Surrogate-model predictions for real and hypothetical materials (not calculations).

non-crystalline Hf0.79Lu0.14Zn0.07O1.86 was studied in ML-DFT (r2SCAN) (remark: a learned potential made the glass), where its static dielectric constant equals 18.3. Within ML-DFT (r2SCAN), non-crystalline Sn0.64Si0.21In0.15O1.925 (remark: a learned potential made the glass) is found to have a static dielectric constant of 12.5. non-crystalline Al0.78Ge0.22O1.61 was studied in ML-DFT (r2SCAN) (remark: a learned potential made the glass), where its static dielectric constant equals 8.9. non-crystalline Ta0.66Ge0.17Hf0.12Sn0.05O2.33 was studied in ML-DFT (r2SCAN) (remark: a learned potential made the glass), where its static dielectric constant equals 15.5. non-crystalline Zr0.63Al0.37OxNy (N/(N+O) = 0.4) was studied in ML-DFT (r2SCAN) (remark: a learned potential made the glass), where its static dielectric constant equals 21.5. non-crystalline Ti0.65Si0.22Ge0.13O2 was studied in ML-DFT (r2SCAN) (remark: a learned potential made the glass), where its static dielectric constant equals 14.9. Within ML-DFT (r2SCAN), non-crystalline Ge0.71Zn0.29OxNy (N/(N+O) = 0.8) (remark: a learned potential made the glass) is found to have a static dielectric constant of 11.0. Within ML-DFT (r2SCAN), amorphous Ba49Zr28Si23 oxide (remark: a learned potential made the glass) is found to have a static dielectric constant of 14.3. Within ML-DFT (r2SCAN), amorphous Zn44Ga25Sn22In9 oxide (remark: a learned potential made the glass) is found to have a static dielectric constant of 13.7. amorphous C59Sb34Nb7 oxide was studied in ML-DFT (r2SCAN) (remark: a learned potential made the glass), where its static dielectric constant equals 10.9. Within ML-DFT (r2SCAN), amorphous Ba64Ge36 oxide (remark: a learned potential made the glass) is found to have a static dielectric constant of 13.7. Within ML-DFT (r2SCAN), non-crystalline Pb0.33Bi0.33Sn0.24Ti0.1O1.505 (remark: a learned potential made the glass) is found to have a static dielectric constant of 21.0. Within ML-DFT (r2SCAN), non-crystalline In0.6Ga0.17Mg0.12Sn0.11O1.495 (remark: a learned potential made the glass) is found to have a static dielectric constant of 14.8. Within ML-DFT (r2SCAN), non-crystalline Al0.52Sc0.35Te0.13O1.565 (remark: a learned potential made the glass) is found to have a static dielectric constant of 13.3. non-crystalline Ca0.65Sr0.35OxNy (N/(N+O) = 0.13) was studied in ML-DFT (r2SCAN) (remark: a learned potential made the glass), where its static dielectric constant equals 14.8. Within ML-DFT (r2SCAN), non-crystalline Hf0.83Zr0.17O2 (remark: a learned potential made the glass) is found to have a static dielectric constant of 20.2.